Compound  Functional  Remark  Young's modulus [GPa]
amorphous B40H50Al10 at 1.526 g/cm³  ML-r2SCAN+rVV10  a learned potential made the glass  58
Sb<sub>8</sub>Ta<sub>92</sub> amorphous alloy  ML-r2SCAN+rVV10  a learned potential made the glass  139
amorphous 55.3TiO<sub>2</sub>–17.6Al<sub>2</sub>O<sub>3</sub>–27.1ZrO<sub>2</sub> (mol%)  ML-r2SCAN+rVV10  a learned potential made the glass  137
a-P<sub>8</sub>Se<sub>43</sub>Te<sub>49</sub>  ML-r2SCAN+rVV10  a learned potential made the glass  17